Predictions of a model fitted to DFT for known or invented materials (not calculations)

Q: What does ML-r2SCAN+U give for Ra$_3$Ni$_2$O$_6$ [R-3c, #167]?
A: The shear modulus G is 44.0 GPa.

Q: What does ML-r²SCAN give for crystalline Ir3AlN4 on amorphous Al2O3 with 7 O/nm² between them (remark: a learned potential made the glass)?
A: The unrelaxed W$_{sep}$ is 2.94 J/m2.

Task: estimate the ML-r2SCAN+rVV10 result for C20H44N4NiO4P2S4 [P-1].
Answer: E$_{form}$ -0.27 eV per atom

Q: What does ML-r²SCAN give for Cr$_3$Ge on top of α-Ga$_2$O$_3$(11-20)?
A: The interface energy E$_{int}$ is 1.08 J/m2.